A fitted model's guesses for possibly hypothetical materials (not first-principles results).

Within an ML model of the study of a defect (r²SCAN, against HSE06's band edges), a chlorine-for-selenium substitution in La2SrO2Se2 (P-4m2, no. 115) (remark: further charges may be stable) is found to have a defect formation enthalpy at mid-gap EF under the growth conditions most favourable to the defect of -1.1 eV.
Within ML-G0W0 with spin-orbit coupling, Cs3Y7Se12 (Cm, no. 8) is found to have a predicted E_gap of 3.0 eV.
SrCu2OTe (Cmcm, no. 63) was studied in ML-DFT-r2SCAN, where its formation enthalpy equals -1.2 eV per atom.
Fe2O(O2)2 (I422, no. 97) (evaluated at temperature T = 300 K) was studied in ML-r²SCAN+U, where its phonon thermal conductivity of the isotopically pure crystal equals 8 W m-1 K-1.
AgNbO3/PbTiO3 on SrTiO3(001) was studied in an ML model of a dielectric-dependent hybrid + spin-orbit coupling (remark: this method failed a lab check), where its ΔEc (PbTiO3 relative to AgNbO3) equals 0.5 eV.
A dilute Ba solute in Te (C2/m) was studied in ML-r²SCAN+rVV10, where its solution energy relative to the elemental solute equals -2.8 eV.
Within ML-r²SCAN+rVV10 with HSE06 band edges, Cd(0001) bonded to Ca-terminated CaZrO3(010) is found to have an n-type barrier height of 2.1 eV.
Within ML-DFT-r2SCAN, Cs2C2 (P-62m) is found to have an effective mass (holes) of 2.8 m0.
Within ML-r²SCAN+U and PBEsol+U, PbSn2O5 (P1, no. 1) is found to have a static εr of 25.
the P impurity in Mo at T = 700 K was studied in ML-DFT-r2SCAN, where its Gibbs free energy of grain boundary segregation equals -1.8 eV.
Within ML-DFT-r2SCAN, NbSi2 on H-terminated diamond(001) is found to have a γ_int of 2.3 J/m2.
Within ML-DFT-r2SCAN, ScTi4N6 (Cmcm, no. 63) is found to have a shear elastic modulus of 162 GPa.
Within ML-r²SCAN with HSE06 band edges, a ZrAg/GaSb(001) stack (remark: this method failed a lab check) is found to have an n-type barrier height of 0.3 eV.
orthorhombic Zn2SnO4(101) [spinel (111)] deposited on tetragonal Zr3GeO8(001) was studied in ML-r²SCAN+rVV10 (remark: this method failed a lab check), where its W_sep equals 1.2 J/m2.
A cerium-for-phosphorus substitution in Te2Mo2P5O23 (P-1, no. 2) was studied in ML-r²SCAN with HSE06 band edges (remark: further charges may be stable), where its (0/+1) thermodynamic transition level above the valence band edge equals 0.9 eV.
The (2-1-12) surface plane of FrNaPbF6 (P312, no. 149) was studied in ML-DFT-r2SCAN, where its ionization potential (IP) equals 8.4 eV.
Within ML-DFT-r2SCAN, Na2SF6 (I4/m) is found to have an effective mass (holes) of 8 m0.
Within ML-revTPSS, ZnGa2SiO6 (P2/m, no. 10) is found to have a predicted E_gap of 2.5 eV.
amorphous (B2O3)0.504(Y2O3)0.205(BaO)0.291 was studied in ML-r²SCAN+rVV10 (remark: a learned potential made the glass), where its formation energy E_f equals -3.1 eV per atom.
Ga0.4375Al0.5625Sb/Al0.375In0.625P on InAs(001) was studied in ML-HSE06 + spin-orbit coupling (remark: this method failed a lab check), where its ΔEv (Al0.5625Ga0.4375Sb relative to In0.625Al0.375P) equals 0.7 eV.
S6Ge5 (R-3c) was studied in ML-DFT-r2SCAN, where its ε∞ equals 9.
the Zn impurity in Mo at T = 800 K was studied in ML-DFT-r2SCAN, where its Gibbs free energy of grain boundary segregation equals -0.5 eV.
amorphous (Ga2O3)0.266(GeO2)0.43(SiO2)0.304 was studied in ML-r²SCAN with HSE06's shift (remark: a learned potential made the glass; this method failed a lab check), where its predicted optical band gap (Tauc) equals 4.3 eV.
An oxygen self-interstitial in Sr7Zr(GdO3)6 (R-3, no. 148) was studied in ML-r²SCAN with HSE06 band edges (remark: further charges may be stable), where its (0/+1) thermodynamic transition level above the valence band edge equals 0.6 eV.